Estimates, from a fitted model

For each compound: ML-estimated atomic volume Ω [Å³]; ML-estimated thermal conductivity k [W/(m K)]; ML-estimated melting temperature T_m [K]; ML-estimated bulk modulus [GPa]; ML-estimated Debye θ [K]
PtZnBa3O6: 15.5 1.26 1752 112 324
Mo4NaSe7: 21 2.26 1501 62 226
NiKCO3F [P-6c2]: 12.5 2.64 1202 59 426
AgYTe2O8: 13.3 2.36 1302 113 364
CdLi6P16: 19.8 3.40 989 37.5 389
SrPPt: 22 10.5 1710 100 259
PtIrRuEr: 16.6 13.7 2065 210 256
TiAg2Br6: 28 0.428 634 18.2 131